ML estimates for real and hypothetical materials (not calculations):

formula, space group, method, result
Bi2MnSr2O7, "P-421m, No. 113", ML-r2SCAN+U and HSE06, maximum piezoelectric coupling k² for the thickness mode 0.80 %
Al(111)/Bi2O3(010) interface, -, ML-r2SCAN+rVV10, interfacial separation 1.87 Å